Values estimated by a neural network for materials that may not exist.

Calculations on the interface of K$_x$Na$_{1-x}$TaO$_3$ (x = 0.5) with strontium hafnate, strained to SrTiO$_3$ (001) with an ML model of a dielectric-dependent hybrid+SOC (remark: this method failed a lab check) yield a valence band discontinuity ΔE$_v$ (positive if higher in the first layer) of 0.1 eV.
With an ML model of a dielectric-dependent hybrid+SOC, we obtain for the interface of lead zirconate with Ca$_{0.5}$Pb$_{0.5}$Hf$_{0.75}$Ti$_{0.25}$O$_3$, strained to Sr$_{0.5}$Ca$_{0.5}$ZrO$_3$ (001) (remark: this method failed a lab check) a valence band discontinuity ΔE$_v$ (positive if higher in the first layer) of -0.2 eV.
Calculations on the interface of lanthanum yttrium oxide with lead zirconate, strained to SrZrO$_3$ (001) with an ML model of a dielectric-dependent hybrid+SOC (remark: this method failed a lab check) yield a valence band discontinuity ΔE$_v$ (positive if higher in the first layer) of -0.8 eV.
With an ML model of a dielectric-dependent hybrid+SOC, we obtain for the interface of bismuth scandate with La$_x$Bi$_{1-x}$ScO$_3$ (x = 0.5), strained to LaScO$_3$ (001) (remark: this method failed a lab check) a valence band discontinuity ΔE$_v$ (positive if higher in the first layer) of 0.1 eV.
With an ML model of a dielectric-dependent hybrid+SOC, we obtain for the interface of strontium hafnate with PbHf$_x$Sn$_{1-x}$O$_3$ (x = 0.25), strained to SrTiO$_3$ (001) (remark: this method failed a lab check) a valence band discontinuity ΔE$_v$ (positive if higher in the first layer) of -0.9 eV.
Calculations on the interface of lanthanum indate with SrSn$_x$Ti$_{1-x}$O$_3$ (x = 0.5), strained to PbZr$_{0.5}$Ti$_{0.5}$O$_3$ (001) with an ML model of a dielectric-dependent hybrid+SOC (remark: this method failed a lab check) yield a valence band discontinuity ΔE$_v$ (positive if higher in the first layer) of 0.5 eV.
With an ML model of a dielectric-dependent hybrid+SOC, we obtain for the interface of β-Al$_{1.25}$In$_{0.5}$Ga$_{0.25}$O$_3$ with β-(Al$_x$Ga$_{1-x}$)$_2$O$_3$ (x = 0.75), strained to β-Al$_{0.25}$Ga$_{1.75}$O$_3$ (001) (remark: this method failed a lab check) a valence band discontinuity ΔE$_v$ (positive if higher in the first layer) of 0.3 eV.
Calculations on the interface of β-AlGaO$_3$ with β-Al$_x$In$_{1-x}$GaO$_3$ (x = 0.5), strained to β-AlGaO$_3$ (010) with an ML model of a dielectric-dependent hybrid+SOC (remark: this method failed a lab check) yield a valence band discontinuity ΔE$_v$ (positive if higher in the first layer) of -0.3 eV.
With an ML model of a dielectric-dependent hybrid+SOC, we obtain for β-Al0.25In0.25Ga1.5O3/β-Al1.25Ga0.75O3 on β-Al0.5In0.25Ga1.25O3(010) (remark: this method failed a lab check) a valence band discontinuity ΔE$_v$ (positive if higher in the first layer) of 0.1 eV.
With an ML model of a dielectric-dependent hybrid+SOC, we obtain for the interface of Sr$_{0.5}$Ca$_{0.5}$Hf$_{0.25}$Sn$_{0.75}$O$_3$ with strontium stannate, strained to AgNbO$_3$ (001) (remark: this method failed a lab check) a valence band discontinuity ΔE$_v$ (positive if higher in the first layer) of 0.0 eV.
Calculations on the interface of Sr$_x$Ca$_{1-x}$ZrO$_3$ (x = 0.5) with potassium tantalate, strained to PbSnO$_3$ (001) with an ML model of a dielectric-dependent hybrid+SOC (remark: this method failed a lab check) yield a valence band discontinuity ΔE$_v$ (positive if higher in the first layer) of -0.5 eV.
With an ML model of a dielectric-dependent hybrid+SOC, we obtain for the interface of β-(Al$_x$Ga$_{1-x}$)$_2$O$_3$ (x = 0.375) with β-(Al$_x$Ga$_{1-x}$)$_2$O$_3$ (x = 0.625), strained to β-Al$_{1.25}$Ga$_{0.75}$O$_3$ (010) (remark: this method failed a lab check) a valence band discontinuity ΔE$_v$ (positive if higher in the first layer) of 0.1 eV.